{"formula": "eldfellite-type NaV(SO4)2", "case": "absolute temperature 300 K", "xc": "ML-r²SCAN+U", "frequency at which the normalised accumulated lattice thermal conductivity reaches 90% [cm^-1]": 368}
{"formula": "tetragonal BaCa2Sb2", "sg": "I4/mmm", "case": "absolute temperature 300 K", "xc": "ML-r²SCAN+rVV10", "frequency at which the normalised accumulated lattice thermal conductivity reaches 90% [cm^-1]": 151}
{"formula": "rhombohedral Mn2InTaO6", "sg": "R3", "case": "absolute temperature 300 K", "xc": "ML-r²SCAN+U", "frequency at which the normalised accumulated lattice thermal conductivity reaches 90% [cm^-1]": 138}
{"formula": "Sc2In8WN12", "sg": "I4cm", "case": "at 300 K", "xc": "ML-DFT (r2SCAN)", "frequency at which the normalised accumulated lattice thermal conductivity reaches 90% [cm^-1]": 133}
{"formula": "MgPdBr6", "sg": "P-31c", "case": "at 300 K", "xc": "ML-DFT (r2SCAN)", "frequency at which the normalised accumulated lattice thermal conductivity reaches 90% [cm^-1]": 71.4}
{"formula": "monoclinic BaY2F8", "sg": "C2/m", "case": "absolute temperature 300 K", "xc": "ML-DFT (r2SCAN)", "frequency at which the normalised accumulated lattice thermal conductivity reaches 90% [cm^-1]": 202}
{"formula": "monoclinic VO(AsO4)", "sg": "Cc", "case": "absolute temperature 300 K", "xc": "ML-DFT (r2SCAN)", "frequency at which the normalised accumulated lattice thermal conductivity reaches 90% [cm^-1]": 211}
{"formula": "MgAl4S7", "sg": "F-43m", "case": "at 300 K", "xc": "ML-r²SCAN+rVV10", "frequency at which the normalised accumulated lattice thermal conductivity reaches 90% [cm^-1]": 181}
{"formula": "CaSbPNO3", "sg": "Pca21", "case": "at 300 K", "xc": "ML-r²SCAN+rVV10", "frequency at which the normalised accumulated lattice thermal conductivity reaches 90% [cm^-1]": 182}
{"formula": "monoclinic CaZnSnO4", "sg": "Cc", "case": "absolute temperature 300 K", "xc": "ML-DFT (r2SCAN)", "frequency at which the normalised accumulated lattice thermal conductivity reaches 90% [cm^-1]": 168}
{"formula": "Sr4SiN4", "sg": "P21/c", "case": "at 300 K", "xc": "ML-DFT (r2SCAN)", "frequency at which the normalised accumulated lattice thermal conductivity reaches 90% [cm^-1]": 164}
{"formula": "LiYAs2O7", "sg": "C2", "case": "at 300 K", "xc": "ML-DFT (r2SCAN)", "frequency at which the normalised accumulated lattice thermal conductivity reaches 90% [cm^-1]": 210}
{"formula": "orthorhombic BaNi(VS4)F", "sg": "P212121", "case": "absolute temperature 300 K", "xc": "ML-DFT (r2SCAN)", "frequency at which the normalised accumulated lattice thermal conductivity reaches 90% [cm^-1]": 142}
{"formula": "orthorhombic Sr3ZrF10", "sg": "Cmcm", "case": "absolute temperature 300 K", "xc": "ML-DFT (r2SCAN)", "frequency at which the normalised accumulated lattice thermal conductivity reaches 90% [cm^-1]": 293}
{"formula": "tetragonal CaBrF", "sg": "P4/nmm", "case": "absolute temperature 300 K", "xc": "ML-DFT (r2SCAN)", "frequency at which the normalised accumulated lattice thermal conductivity reaches 90% [cm^-1]": 267}
{"formula": "orthorhombic BaPbGeO4", "sg": "P212121", "case": "absolute temperature 300 K", "xc": "ML-DFT (r2SCAN)", "frequency at which the normalised accumulated lattice thermal conductivity reaches 90% [cm^-1]": 112}